Q: What does ML-r2SCAN+rVV10 give for C₉H₈N₄O₂S in P1̄?
A: The E_f is -0.07 eV atom⁻¹.